Approximate values from a learned model for known or invented materials (not first-principles results).

Within ML-r2SCAN+rVV10, Ba<sub>5</sub>Zn<sub>2</sub>Ni<sub>3</sub>Ag [P-6m2] is found to have a universal anisotropy index of 1.31.
Within ML-r²SCAN, MnRh<sub>3</sub>Zn<sub>4</sub> [P4/mmm] is found to have a universal anisotropy index of 1.61.
Within ML-r²SCAN, Cu<sub>3</sub>CsSeS [P2/m] is found to have a universal anisotropy index of 2.80.
EuBiO<sub>4</sub> [I4<sub>1</sub>22] was studied in ML-r2SCAN+U, where its universal anisotropy index equals 1.21.
Sc<sub>4</sub>AuZnGa<sub>2</sub> [R-3m] was studied in ML-r²SCAN, where its universal anisotropy index equals 1.49.
Zn<sub>8</sub>Pt [I4/mmm] was studied in ML-r²SCAN, where its universal anisotropy index equals 2.73.
Within ML-r²SCAN, Mg<sub>6</sub>CuIr<sub>5</sub> [Immm] is found to have a universal anisotropy index of 1.25.
Within ML-r2SCAN+rVV10, Cs<sub>2</sub>SbCl<sub>3</sub>F<sub>2</sub> [P-1] is found to have a universal anisotropy index of 1.17.